Machine-learning estimates, not calculations

Pd3Sn(100) covered by HfTe2(0001) / ML-estimated r²SCAN+rVV10 / work of separation W_sep 1.48 J m⁻²
RbGeI3(110) covered by InGaP2(001) [zincblende (100)] / ML-estimated r²SCAN+rVV10 / work of separation W_sep 0.27 J m⁻²